Learned estimates of DFT results for possibly hypothetical materials

compound & method & remark & result \\
\hline
Ge$_{5}$Si$_{20}$Se$_{39}$O$_{36}$ glass (at.%) & ML-HSE06 & a learned potential made the glass & estimated band gap E$_{g}$ excluding band-tail states 3.40 eV \\
Ga$_{12}$Al$_{5}$Ge$_{54}$Se$_{29}$ glass (at.%) & ML-r2SCAN+D3 & a learned potential made the glass & estimated band gap E$_{g}$ excluding band-tail states 1.47 eV \\
Si$_{0.8}$Y$_{0.2}$O$_{0.99}$N$_{0.607}$ glass & ML-HSE06 & a learned potential made the glass & estimated electronic band gap taking tail states into account 4.50 eV \\
amorphous Ta40S37Y23 oxide & ML-HSE06 & a learned potential made the glass & estimated electronic band gap taking tail states into account 4.88 eV \\
(SiO$_{2}$)$_{0.523}$(SrO)$_{0.341}$(Al$_{2}$O$_{3}$)$_{0.097}$(Sc$_{2}$O$_{3}$)$_{0.04}$ glass & ML-r2SCAN & a learned potential made the glass & estimated electronic band gap taking tail states into account 4.41 eV \\
As$_{20}$Te$_{64}$Se$_{16}$ glass (at.%) & ML-r2SCAN+D3 & a learned potential made the glass & estimated band gap E$_{g}$ excluding band-tail states 1.00 eV \\
(MgO)$_{0.781}$(SiO$_{2}$)$_{0.177}$(Y$_{2}$O$_{3}$)$_{0.042}$ glass & ML-r2SCAN & a learned potential made the glass & estimated electronic band gap taking tail states into account 3.82 eV \\
(Sc$_{2}$O$_{3}$)$_{0.266}$(SiO$_{2}$)$_{0.475}$(Al$_{2}$O$_{3}$)$_{0.173}$(TiO$_{2}$)$_{0.086}$ glass & ML-r2SCAN & a learned potential made the glass & estimated electronic band gap taking tail states into account 3.60 eV \\
amorphous Sb35S17As10Te38 & ML-r2SCAN+D3 & a learned potential made the glass & estimated band gap E$_{g}$ excluding band-tail states 1.15 eV \\
Mg$_{0.37}$Si$_{0.32}$Y$_{0.31}$O$_{1.055}$N$_{0.28}$ glass & ML-r2SCAN & a learned potential made the glass & estimated electronic band gap taking tail states into account 3.31 eV \\
(Sc$_{2}$O$_{3}$)$_{0.441}$(Y$_{2}$O$_{3}$)$_{0.254}$(SiO$_{2}$)$_{0.305}$ glass & ML-HSE06 & a learned potential made the glass & estimated electronic band gap taking tail states into account 5.30 eV \\
amorphous As90Sc10 oxide & ML-HSE06 & a learned potential made the glass & estimated electronic band gap taking tail states into account 4.48 eV \\
Al$_{0.38}$Ge$_{0.33}$Y$_{0.29}$O$_{1.232}$N$_{0.289}$ glass & ML-r2SCAN & a learned potential made the glass & estimated electronic band gap taking tail states into account 3.26 eV \\
Y$_{0.47}$Si$_{0.38}$Mg$_{0.15}$O$_{1.02}$N$_{0.397}$ glass & ML-HSE06 & a learned potential made the glass & estimated electronic band gap taking tail states into account 4.19 eV \\
(Sc$_{2}$O$_{3}$)$_{0.46}$(SiO$_{2}$)$_{0.54}$ glass & ML-HSE06 & a learned potential made the glass & estimated electronic band gap taking tail states into account 5.47 eV \\
Ge$_{6}$Si$_{24}$Se$_{59}$S$_{11}$ glass (at.%) & ML-HSE06 & a learned potential made the glass & estimated band gap E$_{g}$ excluding band-tail states 2.80 eV \\
Ge$_{18}$Si$_{8}$Sb$_{36}$Te$_{38}$ glass (at.%) & ML-r2SCAN+D3 & a learned potential made the glass & estimated band gap E$_{g}$ excluding band-tail states 0.99 eV \\
Si$_{9}$As$_{23}$Te$_{58}$Se$_{10}$ glass (at.%) & ML-r2SCAN+D3 & a learned potential made the glass & estimated band gap E$_{g}$ excluding band-tail states 1.13 eV \\
amorphous As62Ti38 oxide & ML-r2SCAN & a learned potential made the glass & estimated electronic band gap taking tail states into account 3.02 eV \\
(SiO$_{2}$)$_{0.734}$(Al$_{2}$O$_{3}$)$_{0.139}$(La$_{2}$O$_{3}$)$_{0.127}$ glass & ML-HSE06 & a learned potential made the glass & estimated electronic band gap taking tail states into account 5.70 eV \\
amorphous Si46Ta33Sc21 oxide & ML-HSE06 & a learned potential made the glass & estimated electronic band gap taking tail states into account 5.13 eV \\
Ga$_{12}$Te$_{34}$Se$_{54}$ glass (at.%) & ML-HSE06 & a learned potential made the glass & estimated band gap E$_{g}$ excluding band-tail states 1.43 eV \\
(SiO$_{2}$)$_{0.578}$(Y$_{2}$O$_{3}$)$_{0.205}$(SrO)$_{0.217}$ glass & ML-r2SCAN & a learned potential made the glass & estimated electronic band gap taking tail states into account 4.52 eV \\
(SiO$_{2}$)$_{0.734}$(La$_{2}$O$_{3}$)$_{0.177}$(Sc$_{2}$O$_{3}$)$_{0.089}$ glass & ML-HSE06 & a learned potential made the glass & estimated electronic band gap taking tail states into account 5.78 eV \\
(SiO$_{2}$)$_{0.883}$(Sc$_{2}$O$_{3}$)$_{0.064}$(MgO)$_{0.053}$ glass & ML-HSE06 & a learned potential made the glass & estimated electronic band gap taking tail states into account 5.82 eV \\
Ga$_{6}$Sb$_{11}$Te$_{36}$Se$_{47}$ glass (at.%) & ML-r2SCAN+D3 & a learned potential made the glass & estimated band gap E$_{g}$ excluding band-tail states 0.99 eV \\
amorphous Y48Si33Mg19 oxide & ML-HSE06 & a learned potential made the glass & estimated electronic band gap taking tail states into account 5.43 eV \\
Ge$_{39}$Si$_{17}$Sb$_{16}$Te$_{16}$Se$_{12}$ glass (at.%) & ML-HSE06 & a learned potential made the glass & estimated band gap E$_{g}$ excluding band-tail states 1.41 eV \\
Ge$_{23}$Se$_{55}$S$_{22}$ glass (at.%) & ML-HSE06 & a learned potential made the glass & estimated band gap E$_{g}$ excluding band-tail states 2.58 eV \\
Sr$_{0.44}$Si$_{0.34}$Sc$_{0.22}$O$_{0.883}$N$_{0.378}$ glass & ML-r2SCAN & a learned potential made the glass & estimated electronic band gap taking tail states into account 2.77 eV \\
(Al$_{2}$O$_{3}$)$_{0.29}$(GeO$_{2}$)$_{0.335}$(MgO)$_{0.297}$(TiO$_{2}$)$_{0.077}$ glass & ML-r2SCAN & a learned potential made the glass & estimated electronic band gap taking tail states into account 3.61 eV \\
Sb$_{9}$S$_{91}$ glass (at.%) & ML-r2SCAN+D3 & a learned potential made the glass & estimated band gap E$_{g}$ excluding band-tail states 2.06 eV \\